Calculated results with some random noise added

crystal; symmetry; case; theory; remark; result
α-SnO; P4/nmm; interstitial H in the first coordination shell of one Na atom in place of a host Sn atom; approximate HSE06; -; fixed-charge binding energy for Na_Sn(-1) + H_i(+1) → Na_Sn–H_i(0) 0.71 eV
crystalline InGaZnO4, with Ga and Zn ordered in rows; -; nearest-neighbour configuration of the N_O substitutional defect and Al occupying one Ga site; approximate HSE06; "Al_Ga–N_O(+5) may not be converged; Al_Ga–N_O(+4) has rearranged away from the named sites; Al_Ga–N_O(+4) may not be converged"; +5/+4 ionization level above the VBM 0.14 eV
monoclinic HfO2; -; Nb on the Hf site paired with a F atom at an interstitial site; approximate HSE06; "Nb_Hf–F_i can rearrange into a lower defect; F_i(+1) can rearrange into a lower defect; F_i can rearrange into a lower defect"; binding energy (positive if they attract) (Fermi level at the host's own trapped hole's level) -0.48 eV
wurtzite AlN; P63mc; Be on Al's site next to C on N's site; approximate HSE06; -; neutral complex dissociation energy 0.87 eV
4H-SiC; P63mc; B on the Si sublattice and substitutional Ga on the Si site on neighbouring sites; approximate HSE06; -; 0/-1 thermodynamic level below the CBM 3.12 eV
wurtzite ZnO; P63mc; nearest-neighbour pair of one Sn atom in place of a host Zn atom and a single Cl atom replacing O; approximate HSE06; -; binding energy with the Fermi level at the valence band's top -0.9 eV
diamond; -; Ge on the C sublattice directly beside substitutional Be on the C site; approximate HSE06; -; Fermi-level-dependent binding energy at the conduction band's bottom -1.6 eV
rutile SnO2; -; +3 state of F_O + V_O complex; approximate HSE06; The guest and the vacancy have formal charges of one sign, so they may repel, and be kept together only by the definition; rate-limiting migration barrier (in all three dimensions) 1.6 eV